Sc3TaO7 (P-1) / ML-r2SCAN meta-GGA / 13 component of the elastic stiffness tensor in Voigt notation: 128 GPa